We used a machine-learned model to estimate what the named method would give for every value below; these are not calculations or measurements. Some random noise has been added.

Using ML-HSE06, we find that the cluster binding energy (isolated neutral vacancy and dopants minus the neutral cluster) for the vacancy-centred SeC2V cluster in germanium is 2.5 eV.
With ML-HSE06, the neutral-state binding energy for a complex of P substituting for Si and the Br-on-Si substitution at nearest-neighbour separation in SiGe (F-43m) is about 1.05 eV.
With ML-HSE06, the pair binding energy for a complex of Na at a site normally held by Si and Cu at a site normally held by Si at nearest-neighbour separation in SiGe, ordered as zinc blende (the real alloy is random) (remark: all defects neutral) is 1.12 eV.
Using ML-HSE06, we find that the pairing energy (isolated neutral defects minus neutral pair, positive if bound) for the nearest-neighbour pair of an interstitial Ru atom and Ru at an interstitial site in SiGe, ordered as zinc blende (the real alloy is random) is 1.21 eV.
Method: ML-HSE06; property: pairwise binding energy; structure: Ge (Fd-3m) containing the Fe_Ge substitutional defect and substitutional Ga as nearest neighbours (remark: all defects neutral); value: about 0.0 eV.
ML-HSE06 predicts the neutral complex binding energy for S occupying one Si site adjacent to interstitial Pt in SiGe (F-43m) to be 1.3 eV.
For the nearest-neighbour pair of Ta on the Si sublattice and substitutional Sb in silicon (remark: all defects neutral), the ML-HSE06 defect-defect binding energy is 1.1 eV.
If ML-HSE06 is used for Si containing Na at an interstitial site attached to a complex of one vacancy and two Sb on adjoining lattice sites, the resulting trap binding energy (last interstitial only, all species neutral, positive if trapped) is 2.2 eV.
With exchange and correlation described by ML-HSE06, the neutral binding energy (referenced to the two isolated neutral defects, positive if pairing is favoured) for the W interstitial immediately neighbouring a single In atom replacing Ge in germanium is 1.1 eV.
The table lists the ML-HSE06 neutral-interstitial binding energy for the dopant-decorated vacancy InV in Si after capturing interstitial Cr as 2.2 eV.
ML-HSE06 binding energy for a defect pair in Ge (Fd-3m) with an interstitial Mo atom next to Ta on the Ge sublattice (remark: all defects neutral): 2.0 eV.
The ML-HSE06 pair binding energy (neutral charge states, negative if unbound) for the nearest-neighbour configuration of one Sr atom in place of a host Si atom and the C_i defect in SiGe (F-43m) is 1.6 eV.
We consider SiGe with the S-on-Ge substitution sitting right next to La occupying one Ge site, for which the ML-HSE06 neutral binding energy (referenced to the two isolated neutral defects, positive if pairing is favoured) is about 2.0 eV.
The value we adopt for the ML-HSE06 interstitial-to-cluster binding energy of a single Au interstitial trapped by a vacancy with three Bi on neighbouring lattice sites in Si (remark: all defects neutral) is 2.3 eV.
With exchange and correlation described by ML-HSE06, the binding energy (cost of moving the two defects far apart, all species neutral) for the C interstitial adjacent to the N interstitial in SiGe (F-43m) is about 2.31 eV.
According to ML-HSE06, the sequential binding energy (energy with which the preformed neutral cluster holds one further neutral interstitial) for a single Zn3V defect in germanium after capturing interstitial Zn equals 2.76 eV.
The value we adopt for the ML-HSE06 pair binding energy (energy of the isolated neutral defects minus that of the neutral pair) of Mn on the Si sublattice next to Pt occupying one Ge site in SiGe is about 0.57 eV.
